* film of a-Al$_{0.6}$Ta$_{0.4}$O$_{1.63}$N$_{0.18}$ on InGaAs$_2$: ML-r2SCAN with hybrid band edges (remark: a learned potential made the glass; this method failed a lab check) conduction band offset (insulator relative to the semiconductor) 2.41 eV
* amorphous Mg0.7Si0.3O1.3 on InGaSb2: ML-r2SCAN with hybrid band edges (remark: a learned potential made the glass; this method failed a lab check) conduction band offset (insulator relative to the semiconductor) 3.29 eV
* film of a-Mg$_{0.7}$Zr$_{0.3}$O$_{1.3}$ on 4H-SiC: ML-r2SCAN with hybrid band edges (remark: a learned potential made the glass; this method failed a lab check) conduction band offset (insulator relative to the semiconductor) 0.36 eV
* film of a-Nb$_{0.9}$Zr$_{0.1}$O$_{2.45}$ on monolayer MoS$_2$: ML-r2SCAN with hybrid band edges (remark: a learned potential made the glass; this method failed a lab check) conduction band offset (insulator relative to the semiconductor) 0.45 eV